## monoclinic AlCa2SiP [P2_1/m, no. 11], antisite Al on the Ca sublattice (Al_Ca)
ML-HSE results
remark: further charges may be stable
charge-state transition level (+1/0) referenced to the VBM: 0.58 eV

## hexagonal Ba3Se2O9 [P6_3/mmc, no. 194], substitutional Cl impurity at the O site (Cl_O)
ML-HSE results
remark: further charges may be stable
charge-state transition level (+1/0) referenced to the VBM: 2.22 eV

## cubic ScLiSe2 [Fd-3m, no. 227], Se vacancy (V_Se)
ML-r²SCAN with HSE06 band edges results
remark: further charges may be stable
charge-state transition level (+1/0) referenced to the VBM: 1.91 eV

## monoclinic Mg2LiSbP [P2_1, no. 4], P vacancy (V_P)
ML-HSE results
remark: further charges may be stable
charge-state transition level (+1/0) referenced to the VBM: 1.01 eV